Estimates for ideal, clean interfaces

| Compound | Method | Remark | Work of separation W<sub>sep</sub> [J/m²] |
|---|---|---|---|
| AuZn(110) (Pm-3m) on top of Nb<sub>3</sub>B<sub>4</sub>(001) (Immm) | ML-predicted r²SCAN+rVV10 | - | 3.3 |
| tantalum triselenide (10-1) (P2<sub>1</sub>/m) on top of cesium zirconium chloride (111) (Fm-3m) | ML-predicted r²SCAN+rVV10 | this method failed a lab check: work of separation | 0.2 |
| lead selenide (110) (Fm-3m) on top of indium oxyfluoride (101) (Fddd) | ML-predicted r²SCAN+rVV10 | - | 0.7 |
| R-3m LaCuO2(01-12) on R-3m MgCN2(01-12) | ML-predicted r²SCAN+rVV10 | - | 0.68 |
| C2/c Ta6S(10-1) on P-3m1 Ta2C(0001) | ML-predicted r²SCAN+rVV10 | - | 4.42 |
| Pnma Co2Si(001) on P63/mmc Re(0001) | ML-predicted r²SCAN+rVV10 | - | 4.95 |
| lithium selenide (110) (Fm-3m) on top of Lu<sub>2</sub>WO<sub>6</sub>(001) (P2/c) | ML-predicted r²SCAN+rVV10 | - | 1.01 |
| pentatitanium trisilicide (10-10) (P6<sub>3</sub>/mcm) on top of zinc metatitanate (10-14) (R-3) | ML-predicted r²SCAN+rVV10 | this method failed a lab check: work of separation | 3.31 |